Surrogate-model predictions

[ML-predicted r²SCAN+rVV10] YF3(010) [Pnma] grown on ZnSnSb2(100) [I-42d]: work of separation = 0.19 J/m²
[ML-predicted r²SCAN+rVV10] Cu(100) [Fm-3m] grown on C(110) [Fd-3m] (remark: this method failed a lab check: work of separation): work of separation = 3.35 J/m²